Within ML-r²SCAN, CdTi₄(AsO₄)₆ in R-3, #148 is found to have a hole mass (in the ab plane) of 10.5 m_e. Within ML-r²SCAN, SnPa₂O₆ in P-3m1, #164 is found to have a hole mass (in the ab plane) of 1.06 m_e. Within ML-r2SCAN+U+rVV10, PuCuI₆ in P-31m, #162 is found to have a hole mass (in the ab plane) of 2.20 m_e. Cs₃TeO₃F₃ in R3, #146 was studied in ML-r²SCAN, where its hole mass (in the ab plane) equals 24.9 m_e. LiReF6 in R-3 was studied in ML-r²SCAN, where its hole mass (in the ab plane) equals 15.2 m_e. Within ML-r²SCAN, Cs₂Sn(IO₃)₆ in R-3, #148 is found to have a hole mass (in the ab plane) of 9.6 m_e. Within ML-r²SCAN, Ba₂RhTaO₆ in P6₃/mmc, #194 is found to have a hole mass (in the ab plane) of 3.8 m_e. Gd2Te3O12 in P-421m was studied in ML-r²SCAN, where its hole mass (in the ab plane) equals 13.2 m_e.